Machine-learning estimates, not calculations

ML-HSE06 run on theta-Al2O3, extra O atom between lattice sites adjacent to a vacancy on the Al sublattice (remark: shallow levels aren't counted) finished: transition level above valence band (-3/-5) = 4.64 eV
surrogate HSE06 run on monoclinic HfO2 in P21/c, one Be atom in place of a host Hf atom and Sn at a site normally held by Hf on neighbouring sites (remark: shallow levels aren't counted) finished: transition level above valence band (+2/+1) = 0.24 eV
ML-HSE06 run on wurtzite GaN, nearest-neighbor pair of Y in place of one Ga atom and Cu at a Ga site (remark: shallow levels aren't counted) finished: ε(0/-1) referenced to the valence band edge = 0.71 eV
surrogate HSE06 run on Cu2O in Pn-3m, complex of P on the Cu site and W on the Cu site (remark: shallow levels aren't counted) finished: +1/0 charge-state transition energy above the VBM = 1.52 eV
ML-predicted HSE06 run on 4H-SiC, first-neighbour pair formed by the Ga-on-C substitution and B occupying one C site (remark: shallow levels aren't counted) finished: +2/+1 charge-state transition energy above the VBM = 0.11 eV
surrogate HSE06 run on cubic CaF2, Na interstitial immediately neighbouring Ga substituting for F (remark: shallow levels aren't counted) finished: (0/-2) level measured from the valence band maximum = 9.29 eV
surrogate HSE06 run on ZB GaAs, Sc on Ga's site next to interstitial Fe (remark: shallow levels aren't counted) finished: +1/0 ionization level above the VBM = 0.75 eV
ML-predicted HSE06 run on h-BN, Li_B-Mn_B pair (remark: shallow levels aren't counted) finished: position of the -1/-2 level above the VBM = 3.6 eV
ML-HSE06 run on alpha-quartz SiO2 in P3221, nearest-neighbour pair of Y on the Si sublattice and the N_O substitutional defect (remark: shallow levels aren't counted) finished: +1/0 level relative to the VBM = 1.99 eV
surrogate HSE06 run on zinc-blende CdTe, nearest-neighbor pair of a N_i interstitial and a Br atom occupying a Te site (remark: shallow levels aren't counted) finished: +2/+1 level relative to the VBM = 0.09 eV
surrogate HSE06 run on wurtzite ZnO in P63mc, nearest-neighbour pair of a single Cu interstitial and the Sr_Zn substitutional defect (remark: shallow levels aren't counted) finished: +2/+1 thermodynamic level (from VBM) = 0.88 eV
ML-HSE06 run on tetragonal SrTiO3, substitutional Se on the O site adjacent to Y occupying one Sr site (remark: shallow levels aren't counted) finished: energy of the +8/+7 transition above the valence band top = 0.28 eV